Neural-network predictions for possibly hypothetical materials (not first-principles results)

[ML-r2SCAN+rVV10] monoclinic Ag₂PbHgTeSe₃ [Cm]: formation energy = -0.16 eV per atom
[ML-r2SCAN+rVV10 with HSE06 band edges] Ir(111) on NaCl(001): electron barrier = 3.63 eV
[ML-r2SCAN, quasi-harmonic to first order] rhombohedral TiNb₂N₂ [R3̄m]: mean linear thermal expansion at 300 K by r2SCAN = 6.2 10⁻⁶/K
[ML-r2SCAN] orthorhombic YAu₅As₂ [Immm]: bulk modulus = 103 GPa
[ML-r2SCAN] triclinic LuMoO₃ [P1̄], (001) surface, from the bulk band edges: ionization potential = 4.14 eV
[ML-r2SCAN] Mg₃Ti/a-Al₂O₃ (remark: a learned potential made the glass; this method failed a lab check): effective work function = 3.39 eV
[ML-HSE06 + SOC] InAs/GaSb₀.₈₁₂₅As₀.₁₈₇₅ on a (001) InP substrate (remark: this method failed a lab check): hole barrier from the first layer into the second = -0.54 eV
[ML-r2SCAN+rVV10] a-Se₄₉In₄₂Ge₉ (remark: a learned potential made the glass): formation energy = -0.44 eV/atom
[ML-r2SCAN+rVV10 with HSE06 band edges] trigonal CdGeTe₂ [P3m1], V(Cd) (remark: further charges may be stable): transition level above valence band (0/-1) = 0.06 eV
[ML-r2SCAN with hybrid band edges] interface between a-La₀.₉Y₀.₁O₁.₅ and GaN (remark: a learned potential made the glass; this method failed a lab check): electron barrier = 1.67 eV
[ML-r2SCAN] orthorhombic Pd₄Al₅ [Cmmm], V(Pd) (q = 0), Pd-rich: formation energy = 1.96 eV
[ML-r2SCAN] hexagonal V₂ZnN [P6₃/mmc], Vac(N) (q = 0), N-rich: formation energy = 3.63 eV